Li2Fe2NiSr3 (P-6m2)
functional: ML-GGA-PBEsol
shear modulus: 11.5 GPa

Sc5O7 (P-1), neutral point defect V_O, O-rich
functional: ML-r²SCAN
E_f: 6.75 eV

MgIn2GeO6 (R3)
functional: ML-r²SCAN
electron band mass: 0.266 m_0

Ba (P6_3/mmc), tin dissolved at low concentration
functional: ML-r²SCAN
solution energy E_sol (elemental solute reference): -1.37 eV

Mn2TeO6 (Cmce), (100) surface, from the bulk band edges
functional: ML-HSE
ionization potential: 8.02 eV

Nb (Im-3m), hafnium dissolved at low concentration
functional: ML-r²SCAN
solution energy E_sol (elemental solute reference): 0.28 eV

Hf4N3 (I4/mmm), neutral point defect V_N, N-rich
functional: ML-r²SCAN
E_f: 3.42 eV

RhTe on top of 4H-SiC(000-1)
functional: ML-r²SCAN
specific interface energy γi: 0.76 J/m²

Si0.75Al0.25O0.861N0.676 glass
functional: ML-r²SCAN
remark: a learned potential made the glass
static dielectric constant ε0: 6.95

Ni2As2O7 (P1)
functional: ML-r2SCAN+U and HSE06
electronic dielectric constant: 3.47

Si0.84Al0.16O0.768N0.768 glass
functional: ML-r²SCAN
remark: a learned potential made the glass
static dielectric constant ε0: 6.84

BaRa2MgSi2O8 (P-3m1), neutral point defect V_Ba, Ba-rich
functional: ML-r²SCAN
E_f: 10.10 eV

Ca2Au3As (Fmmm)
functional: ML-r²SCAN
formation enthalpy: -0.82 eV atom⁻¹

IrGe on top of InAlAs2(110)
functional: ML-r²SCAN
specific interface energy γi: 0.83 J/m²

Mn9Ta7 (Pm-3m)
functional: ML-GGA-PBEsol
electrical resistivity at 300 K: 38.2 μΩ-cm

Rb2MgMn2O6 (Pca2_1)
functional: ML-r2SCAN+U
mh*: 10.5 m_0